Provenance: each value below was estimated by a machine-learned model emulating the named method, and none was calculated or measured. Some random noise has been added.

Based on estimated r2SCAN, the relaxed work of separation (cost per unit area of detaching the film, with the impurity on the more favourable face) for CoAl(110) on Co-ended CoSi(111) (FeSi structure) with Cl at an areal density of 9.0 nm^-2 where the two meet (remark: not checked against measurements) is estimated at 0.2 J/m2.
What does estimated r2SCAN give for the film-substrate work of separation (including relaxation, with the impurity remaining on the surface where it is more stable) of a film of Na(110) on C54-type TiSi2(001) with O at a coverage of 0.88 ML at the interface (remark: not checked against measurements)? 1.23 J/m².
For an interface holding F impurities at 3.0e14 cm⁻² between In(101) and rock salt-type LiF(110) (remark: this method failed a lab check: a work of adhesion's change between two substrates), the work of separation at the estimated r2SCAN+rVV10 level of theory is 0.8 J/m².
In the case of the Tl(0001)/scheelite-type BaWO4(001) junction incorporating Cl at 9.5 atoms per nm² (remark: not checked against measurements), the relaxed separation work (lower of the values for leaving the impurity on the film or on the substrate) from estimated r2SCAN is 0.1 J/m².
At the estimated r2SCAN+rVV10 level, the relaxed work of separation (impurity left on the energetically preferred surface) for the Ag(001)-on-Ti-ended Mn5Si3-type Ti5Si3(0001) interface carrying H at an areal density of 6.3 nm^-2 (remark: this method has passed no lab check, and failed one on pairs that react) is 1.9 J/m2.
For the Au(001)-on-W2B(101) (CuAl2 structure) interface carrying Zr at a dose of 1.1e15 cm^-2 (remark: this method has passed no lab check, and failed one on pairs that react), we find the estimated r2SCAN+rVV10 work of adhesion (energy per area to part the interface into relaxed surfaces, leaving the impurity where the energy is lower) to be 4.2 J/m².
For the K(110)/rock salt-type TiN(110) junction incorporating a sheet density of 3.5e14 B atoms per cm² (remark: this method has passed no lab check, and failed one on pairs that react), the estimated r2SCAN+rVV10 relaxed separation work is 0.7 J/m2.
Estimated r2SCAN+rVV10 puts the relaxed interfacial work of separation for W(110) on Mn5Si3-type Ti5Si3(10-10) with 1.3e15 atoms/cm² of O between them (remark: this method has passed no lab check, and failed one on pairs that react) at 1.4 J/m².
We report the estimated r2SCAN relaxed work of separation (impurity left on the energetically preferred surface) for the Ta(110)/MoSi-ended A15-type Mo3Si(001) interface after the addition of 0.25 ML of O (remark: not checked against measurements) as 2.88 J/m2.
For reference, the estimated r2SCAN relaxed work of adhesion for Pb(001) on Sn-ended Zr2SnC(0001) (211 MAX structure) with H at a coverage of 0.45 ML between them (remark: not checked against measurements) is 0.6 J/m2.
The relaxed adhesion energy (work per area to split the interface, minimized over which surface keeps the impurity) obtained with estimated r2SCAN+rVV10 for rock salt-type HfC(001) covered first with 13.1 atoms/nm² of C and then with Ta(110) (remark: this method has passed no lab check, and failed one on pairs that react) is 2.35 J/m².
Estimated work of separation after relaxation for Sb(0001) on Nb-ended NbB2(0001) (aluminium diboride structure) with Mn at 8.3 atoms per nm² trapped beneath the film (remark: this method has passed no lab check, and failed one on pairs that react) (estimated r2SCAN+rVV10): about 3.29 J/m².
In the case of RuAl(110) bonded to WC-ended ζ-Fe2N-type W2C(110) with 12.5 atoms of C per square nanometre in between (remark: not checked against measurements), the relaxed interfacial work of separation from estimated r2SCAN is 2.5 J/m².
Note on an overlayer of AgMg(110) on rutile-type IrO2(100) with 4.7e14 atoms/cm² of H at the buried interface (remark: this method has passed no lab check, and failed one on pairs that react): relaxed separation work (lower of the values for leaving the impurity on the film or on the substrate) with estimated r2SCAN+rVV10 is about 3.4 J/m².
Checked the estimated r2SCAN+rVV10 relaxed film-substrate work of separation for W(110)/C-ended W2C(110) (ζ-Fe2N structure) with an amount of H equivalent to 0.32 ML between film and substrate (remark: this method has passed no lab check, and failed one on pairs that react) and got about 3.8 J/m².
With exchange and correlation described by estimated r2SCAN+rVV10, the separation energy per unit area (after relaxation, impurity kept on the side that minimizes the energy) for ZnO(10-10) (wurtzite structure) coated with W(110), with 6.0 atoms of N per square nanometre at the boundary (remark: this method failed a lab check: a work of adhesion's change between two substrates) is 1.8 J/m2.
